Surrogate-model predictions

surrogate r2SCAN+rVV10 run on BaI₂ (100) on a BeSe (100) substrate finished: work of separation = 0.69 J/m²
surrogate r2SCAN+rVV10 run on TiO₂ (110) [P4₂/mnm] on a NaI (110) substrate finished: work of separation = 0.62 J/m²